Estimated by a model fitted to DFT

When the cubic TiRu (100)/tetragonal W2B (001) interface is calculated with ML-r2SCAN+rVV10, the work of interfacial separation is 5.38 J/m².
When the orthorhombic TlI (001)/tetragonal CuGaSe2 (110) interface is calculated with ML-r2SCAN+rVV10, the work of interfacial separation is 0.42 J/m².
When the cubic YPt3 (111)/cubic Ge (111) interface is calculated with ML-r2SCAN+rVV10 (remark: this method failed a lab check: work of separation), the work of interfacial separation is 2.66 J/m².
We ran ML-r2SCAN+rVV10 on the orthorhombic Y3Ge4 (001)/TaN (10-11) (P-6m2) interface and found that its work of interfacial separation is 3.21 J/m².
When the β-W (110)/cubic In2O3 (110) interface is calculated with ML-r2SCAN+rVV10 (remark: this method failed a lab check: work of separation), the work of interfacial separation is 3.37 J/m².
When the cubic Nb3Pt (100)/tetragonal TiGa3 (112) interface is calculated with ML-r2SCAN+rVV10, the work of interfacial separation is 4.14 J/m².
When Sn(100) on MoC(10−11) (tungsten carbide structure) is calculated with ML-r2SCAN+rVV10 (remark: this method has passed no lab check, and failed one on pairs that react), the work of separation (WoS) is 2.47 J/m².
We ran ML-r2SCAN+rVV10 on Pmn21 Cu3PSe4(110) on Pmn21 Cu3AsS4(110) and found that its work of interfacial separation is 0.66 J/m².
We ran ML-r2SCAN+rVV10 on the β-Ag2MoO4 (110)/tetragonal MgF2 (110) interface and found that its work of interfacial separation is 0.62 J/m².
When the cubic LaPt2 (111)/monoclinic TaSe3 (001) interface is calculated with ML-r2SCAN+rVV10, the work of interfacial separation is 2.01 J/m².
When Ag (111) deposited on Si-terminated CoSi (111) is calculated with ML-r2SCAN+rVV10 (remark: this method has passed no lab check, and failed one on pairs that react), the work of separation (WoS) is 2.37 J/m².
We ran ML-r2SCAN+rVV10 on the tetragonal PrOI (001)/tetragonal Cu2CdSnS4 (001) interface and found that its work of interfacial separation is 0.3 J/m².
We ran ML-r2SCAN+rVV10 on P4/mbm Hf3Si2(100) on Pm-3n V3Sb(100) and found that its work of interfacial separation is 3.82 J/m².
We ran ML-r2SCAN+rVV10 on P4/mmm FePt(101) on I-42d AgInTe2(001) (remark: this method failed a lab check: work of separation) and found that its work of interfacial separation is 1.69 J/m².
We ran ML-r2SCAN+rVV10 on the trigonal Ti2O (0001)/tetragonal Cu2ZnSiTe4 (103) interface (remark: this method failed a lab check: work of separation) and found that its work of interfacial separation is 2.85 J/m².
When the orthorhombic CoGe2 (110)/rhombohedral PdCoO2 (01-12) interface is calculated with ML-r2SCAN+rVV10, the work of interfacial separation is 2.43 J/m².
We ran ML-r2SCAN+rVV10 on P42/mnm V8N(110) on I41/amd Mo2N(001) and found that its work of interfacial separation is 5.16 J/m².
When Pm-3m YMg(100) on P-43m Cu3NbSe4(100) is calculated with ML-r2SCAN+rVV10 (remark: this method failed a lab check: work of separation), the work of interfacial separation is 2.21 J/m².
We ran ML-r2SCAN+rVV10 on the cubic LaRu2 (110)/orthorhombic ScSi (010) interface and found that its work of interfacial separation is 3.17 J/m².
We ran ML-r2SCAN+rVV10 on P63/mmc Pt2B(10-10) on Fm-3m Cu(110) and found that its work of interfacial separation is 3.04 J/m².
When the hexagonal SrAg5 (10-10)/cubic SrF2 (111) interface is calculated with ML-r2SCAN+rVV10 (remark: this method failed a lab check: work of separation), the work of interfacial separation is 0.58 J/m².
When TiAl (101) deposited on C54-type TiSi2 (001) is calculated with ML-r2SCAN+rVV10 (remark: this method has passed no lab check, and failed one on pairs that react), the work of separation (WoS) is 3.77 J/m².
We ran ML-r2SCAN+rVV10 on the cubic PtAl (100)/monoclinic Pd7Se2 (10-1) interface and found that its work of interfacial separation is 2.96 J/m².
We ran ML-r2SCAN+rVV10 on Pm-3m ScPt(111) on Fm-3m Tl2PtCl6(111) (remark: this method failed a lab check: work of separation) and found that its work of interfacial separation is 2.03 J/m².
When the tetragonal WSi2 (101)/rhombohedral TlBiS2 (10-11) interface is calculated with ML-r2SCAN+rVV10 (remark: this method failed a lab check: work of separation), the work of interfacial separation is 1.26 J/m².
When the ε-Cu15Si4 (100)/cubic ZrN (100) interface is calculated with ML-r2SCAN+rVV10, the work of interfacial separation is 2.22 J/m².
We ran ML-r2SCAN+rVV10 on Be (0001) deposited on YB-terminated YB2 (11−21) (remark: this method has passed no lab check, and failed one on pairs that react) and found that its work of separation (WoS) is 2.93 J/m².
We ran ML-r2SCAN+rVV10 on the tetragonal Pd4S (100)/monoclinic ZnV2O6 (201) interface (remark: this method failed a lab check: work of separation) and found that its work of interfacial separation is 1.07 J/m².
We ran ML-r2SCAN+rVV10 on the cubic ZrRh3 (111)/cubic ScAl3 (100) interface and found that its work of interfacial separation is 4.42 J/m².
We ran ML-r2SCAN+rVV10 on Pnma NiSi(011) on P-62m Pd2Si(10-10) and found that its work of interfacial separation is 2.94 J/m².
We ran ML-r2SCAN+rVV10 on the tetragonal TiSb2 (101)/α-Mg3Sb2 (10-11) interface (remark: this method failed a lab check: work of separation) and found that its work of interfacial separation is 0.85 J/m².
We ran ML-r2SCAN+rVV10 on the cubic GaSb (110)/hexagonal K3Bi (0001) interface and found that its work of interfacial separation is 0.35 J/m².